# Approximate values from a learned model

crystal; space group; system; functional; result
CsHf4Ta3MnTe6Se2; No. 187; (0001) slab; ML-RPBE; RPBE ΔE_ads(*H) 0.34 eV
SmCuGa2; No. 65; (100) slab; ML-RPBE; RPBE ΔE_ads(*S) -2.39 eV